Estimated by a model fitted to DFT

| crystal | theory | remark | work of separation [J/m^2] |
|---|---|---|---|
| Sr(111)–orthorhombic perovskite-type SrSnO₃(001) interface | estimated r2SCAN+rVV10 | this method failed a lab check: a work of adhesion's change between two substrates | 2.4 |
| VTc(111) grown on PaIr₃(111) | estimated r2SCAN+rVV10 | - | 4.5 |